Machine-learning estimates, not calculations

Task: estimate the ML-predicted r²SCAN+rVV10 result for P63/mmc Ti3AlC2(0001) on P213 CoSi(100).
Answer: work of separation (WoS) 4.52 J/m^2

Task: estimate the ML-predicted r²SCAN+rVV10 result for Fm-3m Xe(110) on Fm-3m SnF3(110).
Answer: work of separation (WoS) 0.2 J/m^2

Task: estimate the ML-predicted r²SCAN+rVV10 result for cubic TiRu (100) with a cubic Laves phase NdMg2 (111) overlayer.
Answer: work of separation (WoS) 3.66 J/m^2

Task: estimate the ML-predicted r²SCAN+rVV10 result for P-31m Ta2N(10-10) on Pnma Ca2Ge(001) (remark: this method failed a lab check: work of separation).
Answer: work of separation (WoS) 2.08 J/m^2

Q: What does ML-predicted r²SCAN+rVV10 give for orthorhombic BaPd (010) with a hexagonal LaCu2 (10-10) overlayer?
A: The work of separation (WoS) is 1.71 J/m^2.

Q: What does ML-predicted r²SCAN+rVV10 give for marcasite-type NiSb2 (010) with a cubic LaNi2 (100) overlayer?
A: The work of separation (WoS) is 2.77 J/m^2.

Q: What does ML-predicted r²SCAN+rVV10 give for tetragonal CdAs2 (110) with an orthorhombic PtSi (011) overlayer (remark: this method failed a lab check: work of separation)?
A: The work of separation (WoS) is 1.18 J/m^2.

Task: estimate the ML-predicted r²SCAN+rVV10 result for tetragonal FeF2 (101) with a β-Ta2N (11-2-1) overlayer (remark: this method failed a lab check: work of separation).
Answer: work of separation (WoS) 2.08 J/m^2